Neural-network predictions for known or invented materials (not simulated directly)

ML-r2SCAN+rVV10 with HSE06 band edges run on triclinic HZO(101) [baddeleyite (-101)] with a paraelectric barium aluminate (0001) overlayer finished: valence band offset (BaAl2O4 relative to HfZrO4) = -0.47 eV
ML-r2SCAN+rVV10 run on tungsten(110)/gallium phosphate (01−12) interface (remark: this method failed a lab check) finished: work of separation (WoS) = 1.83 J/m²
ML-r2SCAN run on Dy6Ni5Pd2Tl3Zr6 [P4mm, tetragonal], (001) surface plane finished: γ_surf = 0.98 J/m²
ML-r2SCAN+rVV10 run on hcp lutetium(10-11) on bcc potassium(100), lattice match 3 (remark: this method failed a lab check) finished: work of interfacial separation = 0.70 J/m²
ML-r2SCAN+rVV10 run on Ni(111) on VN(001) (rock salt structure) (remark: this method failed a lab check) finished: work of separation (WoS) = 2.58 J/m²
ML-r2SCAN with HSE06 band edges run on aluminum tetraoxycarbide [Cmc21, orthorhombic], point defect C_{O} (remark: further charges may be stable) finished: acceptor level (0/-) above E_v = 2.54 eV
ML-r2SCAN run on Au6Ba2Sn [P-3, trigonal], point defect V_{Ba}^{0}, under barium-rich conditions finished: formation energy = 3.52 eV
ML-r2SCAN run on LaOSi8 [R-3m, rhombohedral], temperature: 300 finished: directionally averaged lattice thermal conductivity κ_l at 300 K for a monoisotopic composition (Peierls–Boltzmann equation, r2SCAN) = 29.6 W/(m K)
ML-HSE06 + spin-orbit coupling run on In0.25Ga0.75As0.8125P0.1875/AlGaAs (81.25% Al) interface, strained to Si0.5Ge0.5 (001) (remark: this method failed a lab check) finished: valence band offset (In0.25Ga0.75As0.8125P0.1875 relative to Al0.8125Ga0.1875As) = 0.47 eV
ML-r2SCAN run on BaS8Zr4 [R-3m, rhombohedral] finished: ω_p = 2.67 eV
ML-HSE06 + spin-orbit coupling run on AlAsSb (68.75% Sb)/InAsP (81.25% P) interface, strained to InAs (110) (remark: this method failed a lab check) finished: valence band offset (AlAs0.3125Sb0.6875 relative to InAs0.1875P0.8125) = 0.33 eV
ML-HSE06 run on MgHg2ZnTe4 [Pn-3m] finished: estimated band-gap energy = 1.03 eV